Every entry in this file is a machine-learned estimate of what the listed functional would return, not a calculated or measured result. Some random noise has been added.

In ML-HSE06, the binding energy Eb (neutral defects, positive = bound) associated with the scandium–fluorine complex (Sc_i–F_i) in ferroelectric orthorhombic hafnium(IV) oxide is 4.7 eV.
If ML-HSE06 is used for the Sc(i)–H(N) complex in wurtzite aluminum nitride, the resulting pair binding energy for neutral pair from neutral constituents (isolated defects minus complex) is 2.11 eV.
In ML-HSE06, the binding energy E$_{b}$ for neutral defects (isolated defects minus complex) associated with Br on O's site next to P on O's site in hexagonal La2O3 (P-3m1) is 2.4 eV.
If ML-HSE06 is used for a P–Na defect pair (P_O–Na_i) in rocksalt magnesia, the resulting E_bind (neutral pair from neutral constituents, energy cost of separating the pair) is about 5.3 eV.
Note that the ML-HSE06 binding energy (positive if they attract) (between neutral defects) for a Na_Zn-Ti_i pair in zinc telluride is 2.5 eV.
With the ML-HSE06 functional, the binding energy (positive if they attract) (between neutral defects) for the P–Au complex (P_Se–Au_i) in zinc-blende ZnSe works out to about 1.3 eV.
Based on ML-HSE06, the complex binding energy (energy released on pairing) for neutral pair from neutral constituents for a vacancy of O next to Zr on Be's site in wurtzite BeO (P63mc) is estimated at -0.14 eV.
